Machine-learning estimates, not calculations

Compound	Symmetry	System	Method	Remark	Result
monoclinic ZrO2	P21/c	interstitial Ni atom as a nearest neighbour of one Cl atom in place of a host O atom	surrogate HSE06	shallow levels aren't counted	(+3/+2) level measured from the valence band maximum 2.09 eV
monoclinic HfO2	P21/c	Y on the Hf sublattice next to the O_i defect	estimated HSE06	-	charge-neutral pair binding energy 1.08 eV
4H-SiC	-	one B atom in place of a host C atom adjacent to the S-on-Si substitution	estimated HSE06	shallow levels aren't counted	transition level for 0/-1 relative to the VBM 2.91 eV
α-Al2O3	-	substitutional Sn on the Al site immediately neighbouring Ga occupying one Al site	surrogate HSE06	-	reaction energy gain for Ga_Al(0) + Sn_Al(+1) → Ga_Al–Sn_Al(+1) 0.03 eV